Learned estimates of DFT results:

Within ML-r²SCAN+U, rhombohedral Ba2BiSbO6 (R3, #146) is found to have a Debye velocity of 2.80 km s⁻¹.

orthorhombic RuVGaO6 (Pna2_1, #33) was studied in ML-r²SCAN+rVV10, where its predicted smallest direct gap equals 0.39 eV.